The (221) surface of Cu4TiSe4 (P-43m) (from the bulk band edges) was studied in ML-HSE, where its ionization energy equals 5.57 eV.
Within ML-HSE, the (201) surface of Th2SeS3 (C2/m) (from the bulk band edges) is found to have an ionization energy of 6.71 eV.